Surrogate-model predictions

α-Al2O3, Be_Al-W_Al pair / surrogate HSE06 (remark: shallow levels aren't counted) / transition level above valence band (-2/-3): 7.76 eV
fluorite CaF2, complex of Sn in place of one Ca atom and a Cl_i interstitial / ML-predicted HSE06 (remark: shallow levels aren't counted) / ε(+2/+1) − E_V: 2.93 eV
A-La2O3, 1NN complex of C occupying one La site with the O vacancy / ML-estimated HSE06 (remark: shallow levels aren't counted) / (-3/-4) level measured from the valence band maximum: 4.57 eV
diamond cubic Si (Fd-3m), Cl atom at an interstitial site paired with a Cu_i interstitial / ML-estimated HSE06 (remark: shallow levels aren't counted) / position of the +2/+1 level above the VBM: 0.47 eV
hafnon (HfSiO4), B on Si's site next to Sn on Si's site / ML-predicted HSE06 (remark: shallow levels aren't counted) / transition level for 0/-1 relative to the VBM: 1.25 eV
β-Ga2O3, S_O-N_i pair / ML-HSE06 (remark: shallow levels aren't counted) / +3/+1 ionization level above the VBM: 1.7 eV
HfZrO4 (Pc), substitutional phosphorus on the hafnium sublattice paired with a missing zirconium atom, an ordered alloy / estimated HSE06 (remark: shallow levels aren't counted) / ε(+1/0) − E_V: 1.34 eV
zinc-blende ZnS, F substituting for S with the Be_i defect as its nearest neighbour / ML-HSE06 (remark: shallow levels aren't counted) / +3/+1 level, VBM-referenced: 1.38 eV
InGaZnO4 (P2/m), boron atom occupying a gallium site next to a F_i interstitial, an ordered alloy / surrogate HSE06 (remark: shallow levels aren't counted) / energy of the +1/0 transition above the valence band top: 0.69 eV
alpha-quartz SiO2 (P3221), complex of interstitial F and a single Si vacancy at nearest-neighbour separation / ML-predicted HSE06 (remark: shallow levels aren't counted) / -1/-3 charge-state transition energy above the VBM: 5.03 eV
2H-AlN, complex of As substituting for N and a Cl_i interstitial / ML-estimated HSE06 (remark: shallow levels aren't counted) / thermodynamic +1/-1 level above the valence band: 3.32 eV
bixbyite Y2O3, nearest-neighbour pair of an extra F atom between lattice sites and one C atom in place of a host O atom / ML-HSE06 (remark: shallow levels aren't counted) / ε(+1/0) above the valence band maximum: 3.37 eV